Estimates, from a fitted model

For each compound: ML-estimated mean atomic volume [Å³]; ML-estimated formation enthalpy [eV/atom]; ML-estimated melting point [K]; ML-estimated polycrystalline bulk modulus [GPa]; ML-estimated Young's modulus E [GPa]
FeNa₆Cl₈ is 22.8, -1.90, 765, 24.8, 30.1
LiO₆ScSe₂ is 13.76, -1.96, 1087, 40.9, 62
ScSiIr is 15.73, -1.16, 2299, 180, 244
Dy6NiSb2 is 26.2, -0.76, 1648, 63, 86
MnC₆Se₂NO₅F₆ is 15.72, -1.23, 479, 12.3, 16.5
AlIr₅Mg₂Si₂ (P4/mbm, No. 127) is 13.69, -0.75, 1972, 225, 272
NaErCdTe3 is 31.2, -1.08, 1232, 27.7, 36.9
Mg₂Sr₅Sb₅F is 30.0, -1.31, 1482, 41.4, 62
Ta₁₃CuO₃₃ is 12.95, -2.96, 1919, 190, 179
InO6AsSr2 is 12.58, -2.49, 1915, 155, 192
Co2Te5O13 is 13.98, -1.17, 1082, 50, 76
RbNbO₅PF (P4/nmm, No. 129) is 15.67, -2.78, 1264, 37.4, 75
RbBH₆C₄O₂F₄ is 11.50, -1.19, 427, 12.3, 15.1
NaAlGe₂O₆ is 10.94, -2.42, 1577, 115, 167
Ni₃V₂SrH₂O₁₀ (R3̄m, No. 166) is 10.98, -1.97, 1409, 90, 125
Ag₂NbF₆ is 14.38, -2.38, 702, 37.6, 23.2
Pt₂Nb₂Mo₃ (C2/m, No. 12) is 15.91, -0.34, 1995, 267, 251
FeKC₄NF₉ is 13.89, -1.71, 463, 16.0, 19.8
NiRbBP₂O₈ is 12.67, -2.40, 1368, 59, 95
In₂Nd₄Ge₄O₁₇ is 13.38, -2.72, 1802, 136, 141
VLi₈N₂F₅ is 9.21, -2.27, 1218, 71, 123
NaGaO₆S₂ is 12.87, -1.72, 842, 39.1, 60
Ga₂Na₂Er₂TeS₁₀ is 22.8, -1.25, 1102, 39.9, 49.0
Na₁.₂Li₀.₈SnH₆O₆ is 9.10, -1.46, 800, 40.7, 59
CrO₂Cl₂ is 21.4, -1.20, 332, 10.7, 16.0
Ca₅Fe₃F₁₉ is 13.77, -3.47, 1178, 63, 80
Ba₃Ge₄P₆ (P2₁/m, No. 11) is 25.3, -0.70, 1344, 51, 71
Tb3FeO6 is 13.46, -3.34, 2190, 155, 175
GaCr₆Li₅S₁₃ is 16.47, -1.12, 1446, 70, 99
SnErCsS₄ is 28.8, -1.46, 1303, 26.5, 36.5
SnHfS is 19.79, -1.12, 1741, 120, 162
YbBi8Zr2 is 29.0, -0.43, 1047, 55, 55